SrZr2F10 [C2/c, No. 15], fluorine monovacancy, under the most favorable growth conditions for the defect by ML-r2SCAN with HSE06 band edges (remark: further charges may be stable) → formation energy with Fermi level in mid gap -1.89 eV
Ti3Sn6P2Rh2S14 [P21/c, No. 14] by ML-r2SCAN and r2SCAN+rVV10 → electronic permittivity 13.1
Ca4Y4Al2O12(O2) [C2, No. 5] by ML-DFT-HSE06 → predicted band gap 3.27 eV
KTaO3/Ca0.5Pb0.5SnO3 heterostructure, pseudomorphic on SrSnO3(001) by an ML model of a dielectric-dependent hybrid + spin-orbit coupling (remark: this method failed a lab check) → hole barrier from the first layer into the second -0.65 eV
Sc(0001) coating on Y2Si2O7(110) by ML-r2SCAN+rVV10 with HSE06 band edges → electron barrier 1.39 eV
TmMg2MnAlBi2C4 [R3, No. 146] by ML-DFT-PBEsol (remark: 4f levels left out) → predicted band gap 0.00 eV
Pb(111) coating on Mo2B(101) by ML-r2SCAN+rVV10 (remark: this method failed a lab check) → work of separation 2.36 J/m²
a-SiO2/(Li,La)Ox/a-HfO2 (Li:La = 50:50 in the interlayer) by ML-DFT-r2SCAN (remark: a learned potential made the glass; this method failed a lab check; the HfO2 is largely crystalline) → threshold shift -0.775 V
Sr3Ir2In3 [C2/m, No. 12] by ML-DFT (LDA) → bulk modulus 55 GPa
Li2Zn4O5 [I-4, No. 82], (1 0 1)-oriented surface by an ML model of the study of adsorption in HSE06+D4 (starting from r2SCAN+rVV10's structures) → adsorption energy of CO by HSE06+D4 -0.86 eV
YMoB4 [Pbam], (010) surface by ML-DFT-r2SCAN → surface energy 2.77 J/m2
VAuSn [F-43m, No. 216], lanthanum at the vanadium position by ML-r2SCAN with HSE06 band edges (remark: further charges may be stable) → transition level above valence band (0/-1) 0.67 eV
BaAl5Te7 [P4/nbm], interstitial Al by ML-r2SCAN+rVV10 with HSE06 band edges (remark: further charges may be stable) → transition level above valence band (+1/0) 1.57 eV
Pnma CaSnO3(010) with a Pa-3 MgTe2(100) overlayer by ML-r2SCAN+rVV10 (remark: this method failed a lab check) → work of separation 1.04 J/m²
TiH7N7O4 [P-1] by ML-r2SCAN+rVV10 → hole mass 5.3 m_e
Ge2TeS6 [C2/c, No. 15] by ML-r2SCAN and r2SCAN+rVV10 → static dielectric constant 12.8